Rough figures, taken from calculations and perturbed at random

ferroelectric orthorhombic HfO2, Si(Hf)–V(O) pair
functional: approximate HSE
binding energy (positive if they attract) (Si_Hf(-2) + v_O(-1) → Si_Hf–v_O(-3)): 1.31 eV

4H-SiC, As(Si)–B(C) pair
functional: approximate HSE
binding energy (positive if they attract) (between neutral defects): 3.74 eV

m-ZrO2, Ti(Zr)–Y(Zr) pair
functional: approximate HSE
binding energy (positive if they attract) (Ti_Zr(0) + Y_Zr(-1) → Ti_Zr–Y_Zr(-1)): -0.36 eV

bixbyite In2O3, C(O)–W(In) pair
functional: approximate HSE
remark: a level of C_O–W_In may be missing
binding energy (positive if they attract) (C_O(+2) + W_In(+3) + 4 e⁻ → C_O–W_In(+1)): 2.5 eV

GaN, Al(Ga)–O(N) pair
functional: approximate HSE
binding energy (positive if they attract) (between neutral defects): 0.38 eV

beta-Si3N4, V(N)–H(i) pair
functional: approximate HSE
remark: the host may rearrange around v_N–H_i(0)
transition level above valence band (+2/0): 2 eV

α-Al2O3 (R-3c, No. 167), Ca(Al)–V(O) pair
functional: approximate HSE
remark: at or just beyond a band edge in HSE06
transition level above valence band (-1/-2): 8.12 eV

beta-Ga2O3 (C2/m), In on Ga's site next to N on O's site
functional: approximate HSE
remark: In_Ga–N_O(+4) can rearrange into a lower defect; In_Ga–N_O(+4) has rearranged away from the named sites; In_Ga–N_O(+4) may not be converged; the host may rearrange around In_Ga–N_O(+4)
transition level above valence band (+4/+1): 0.56 eV

diamond cubic Si (Fd-3m), P on Si's site next to a vacancy of Si
functional: approximate HSE
remark: the host may rearrange around v_Si(-2)
binding energy (positive if they attract) (P_Si(+1) + v_Si(-2) → P_Si–v_Si(-1)): 0.59 eV

fluorite-type CaF2, interstitial K (K(i)) diffusion, 1+ charge state
functional: approximate r²SCAN
migration barrier (in all three dimensions): 2.52 eV

GaSb (F-43m), Y migration by the vacancy mechanism, zinc-blende, on Ga's site, paired with a vacancy of Ga, charge -3
functional: approximate HSE
remark: The lowest form's or the saddle's largest moves, in the smaller cell and then in HSE06, add up to over 0.8 Å, so HSE06's value is less sure
migration barrier (in all three dimensions): 1.57 eV

alpha-quartz SiO2, B(Si)–Mg(Si) pair
functional: approximate HSE
remark: the host may rearrange around Mg_Si(0)
binding energy (positive if they attract) (between neutral defects): 3.34 eV

zircon-type HfSiO4, P(Si)–V(O) pair
functional: approximate HSE
binding energy (positive if they attract) (P_Si(-1) + v_O(-2) → P_Si–v_O(-3)): 2.13 eV

anatase TiO2, interstitial N (N(i)) diffusion, 1- charge state
functional: approximate r²SCAN
migration barrier (within the (0 0 1) plane): 2 eV

monoclinic HfZrO4 (Pc, No. 7), La(Hf)–Sr(Hf) pair, ordered arrangement of the alloy atoms
functional: approximate HSE
remark: the host may rearrange around La_Hf–Sr_Hf(+2); the host may rearrange around La_Hf–Sr_Hf(+1)
transition level above valence band (+2/+1): 0.57 eV

rhombohedral perovskite LaAlO3, F(O)–Sr(La) pair
functional: approximate HSE
transition level below conduction band (+1/0): 5.34 eV